Surrogate-model predictions

{"formula": "α-Al2O3", "case": "Fe–La defect pair (FeAl–LaAl)", "xc": "surrogate hybrid DFT (HSE06)", "remark": "shallow levels aren't counted", "E_CBM - E(0/-1) [eV]": 3.81}